Estimates for ideal, clean interfaces

1. NbPd3(001) (I4/mmm)/LaAlO3(01-12) (R-3c) interface: ML-predicted r²SCAN+rVV10 (remark: this method failed a lab check: work of separation) work of separation 2.23 J/m²
2. Zr5Te4(110) (I4/m)/K2PdCl4(111) (P4/mmm) interface: ML-predicted r²SCAN+rVV10 (remark: this method failed a lab check: work of separation) work of separation 0.99 J/m²
3. Ti6O(10-10) (P-31c)/Zr(10-10) (P63/mmc) interface: ML-predicted r²SCAN+rVV10 work of separation 4.12 J/m²
4. I4/m Hf5Te4(110) on P4/mmm TaRu(111): ML-predicted r²SCAN+rVV10 work of separation 2.52 J/m²
5. RuAs2(101) (Pnnm)/Si(100) (Fd-3m) interface: ML-predicted r²SCAN+rVV10 work of separation 2.29 J/m²
6. Y3Ge4(001) (Cmcm)/NbN(10-11) (P-6m2) interface: ML-predicted r²SCAN+rVV10 work of separation 3.1 J/m²
7. MgAg(100) (Pm-3m)/KO(110) (Cmce) interface: ML-predicted r²SCAN+rVV10 (remark: this method failed a lab check: work of separation) work of separation 0.76 J/m²
8. P63/mmc Ti3SiC2(0001) on I4/mmm Gd2BiO2(001): ML-predicted r²SCAN+rVV10 work of separation 3.48 J/m²
9. TiAl(101) on RuB2(110) (ruthenium diboride structure): ML-predicted r²SCAN+rVV10 (remark: this method has passed no lab check, and failed one on pairs that react) work of separation 4.3 J/m²
10. Ta2B(101) (I4/mcm)/Ta2AlC(0001) (P63/mmc) interface: ML-predicted r²SCAN+rVV10 work of separation 4.96 J/m²
11. Im-3m Fe(111) on Fm-3m CaS(100): ML-predicted r²SCAN+rVV10 (remark: this method failed a lab check: work of separation) work of separation 0.83 J/m²
12. Ho(10-10) (P63/mmc)/V2B3(111) (Cmcm) interface: ML-predicted r²SCAN+rVV10 work of separation 3.82 J/m²
13. Co2B(101) (I4/mcm)/MoTe2(001) (P21/m) interface: ML-predicted r²SCAN+rVV10 work of separation 1.24 J/m²
14. KAuO2(010) (Pmmm)/CdSnP2(100) (I-42d) interface: ML-predicted r²SCAN+rVV10 work of separation 0.24 J/m²
15. Pbcn Mo2C(101) on I4/mmm Hf3Te2(001): ML-predicted r²SCAN+rVV10 work of separation 1.47 J/m²
16. Cmcm CaAg(111) on Cmcm TaB(111): ML-predicted r²SCAN+rVV10 work of separation 2.29 J/m²
17. Fd-3m HfMo2(100) on Fm-3m Au(111): ML-predicted r²SCAN+rVV10 work of separation 3.92 J/m²
18. MgMoN2(10-12) (P63/mmc)/AlGaAs2(001) (P-4m2) [zincblende (100)] interface: ML-predicted r²SCAN+rVV10 work of separation 1.2 J/m²
19. Y6WO12(11-20) (R-3)/CaZn2As2(10-11) (P-3m1) interface: ML-predicted r²SCAN+rVV10 work of separation 1.11 J/m²
20. NdB6(111) (Pm-3m)/Ti2C(111) (Fd-3m) interface: ML-predicted r²SCAN+rVV10 work of separation 3.93 J/m²
21. IrO2(110) (P42/mnm)/HgCdTe2(100) (P-4m2) [zincblende (110)] interface: ML-predicted r²SCAN+rVV10 (remark: this method failed a lab check: work of separation) work of separation 1.44 J/m²
22. Au(111) (Fm-3m)/Ba2Nb5O9(001) (P4/mmm) interface: ML-predicted r²SCAN+rVV10 work of separation 1.61 J/m²
23. CuAu(110) (P4/mmm)/Co(111) (Fm-3m) interface: ML-predicted r²SCAN+rVV10 work of separation 3.34 J/m²
24. Pt(001) deposited on SnO2(101): ML-predicted r²SCAN+rVV10 (remark: this method failed a lab check: a work of adhesion's change between two substrates) work of separation 2.06 J/m²